Estimates, from a fitted model

Does anyone have the ML-estimated band gap energy of Cs2ZrI6 handy?
It's 2.16 eV.